Ba8Ag4Sn3Sb3Pd22 in P3m1 by ML-DFT (r2SCAN) → visible transmittance T_vis at a film thickness of 10 nm 29.5 %
CoMg4Rh5 in P4/mmm by ML-DFT (r2SCAN) → hyperbolic bandwidth 0.000 eV